According to ML-r2SCAN+rVV10, a tetragonal PrOI(001)/tetragonal Gd2BiO2(001) stack (remark: this method failed a lab check) has an interfacial work of separation of 0.80 J/m^2.

According to ML-r2SCAN+rVV10, a cubic BaSnO3(110)/rhombohedral SrZrN2(10-14) stack (remark: this method failed a lab check) has an interfacial work of separation of 1.19 J/m^2.